Rough figures, taken from calculations and perturbed at random

4H-SiC, N_C-N_i pair / approximate HSE06 / CBM-referenced depth of ε(+1/0) 2.47 eV